Output of a DFT surrogate:

We ran ML-r2SCAN+rVV10 on Ba2MnAs2 (Ibam) and found that its hole effective mass is 1.32 m_0.

We ran ML-r2SCAN+rVV10 on amorphous Si77B12Ca11 oxynitride with 16% N (remark: a learned potential made the glass) and found that its formation energy relative to the pure elements is -2.61 eV atom⁻¹.

We ran ML-r2SCAN+rVV10 on amorphous Ge40Sb9Si34Te17 (remark: a learned potential made the glass) and found that its Young's modulus E is 62 GPa.

We ran ML-r2SCAN+rVV10 on a-GeAsSbSe (atomic ratio Ge:As:Sb:Se = 17:4:18:61) (remark: a learned potential made the glass) and found that its density is 4.65 g/cc.

We ran an ML model of a dielectric-dependent hybrid + SOC on the β-Al0.5Ga1.5O3/β-Al0.25In0.25Ga1.5O3 heterojunction on β-Al1.25Ga0.75O3(010) (remark: this method failed a lab check) and found that its electron barrier from the first layer into the second layer is -0.58 eV.

We ran ML-RPBE on the (111) surface of Te16S7 (I-43m) and found that its adsorption energy of atomic hydrogen at the GGA-RPBE level is 0.19 eV.

We ran ML-r2SCAN on Nb2CLa2 (R-3) and found that its estimated band gap is 0.00 eV.

We ran ML-r2SCAN with HSE06 band edges on a substitutional Si impurity at the Hf site in Sr7Hf(BO3)6 (R-3) (remark: further charges may be stable) and found that its E(0/−) - E_VBM is 4.99 eV.

We ran ML-r2SCAN+rVV10 on bilayer ThSe2 (remark: this method failed a lab check) and found that its work of separation is 0.309 J m⁻².

When the (023) surface of Zr4FeN2 (Cmcm) is calculated with ML-r2SCAN, the work function Φ is 3.44 eV.

When Cd2Si3Ag6HgSe12 (P21212) is calculated with ML-r2SCAN, the incompressibility is 48.7 GPa.

We ran ML-r2SCAN+rVV10 with HSE06 band edges on Rb on P's site in Rb3P11 (Pbcn) (in the growth that favours it most) (remark: further charges may be stable) and found that its defect formation energy at mid-gap is 2.13 eV.

When Rh2Sn3 (P63/mmc) is calculated with ML-r2SCAN, the incompressibility is 123 GPa.

We ran ML-r2SCAN on the neutral Mg vacancy in MgPd3Zn3 (R-3m) (Mg-rich) and found that its E_f is 1.85 eV.

When a-Al20.8Bi9.6B9.6O60 is calculated with ML-r2SCAN (remark: a learned potential made the glass), the static dielectric constant is 11.1.

We ran ML-r2SCAN on the (001) surface of stannous pyrophosphate (P21/c) and found that its valence band maximum below the vacuum level is 6.28 eV.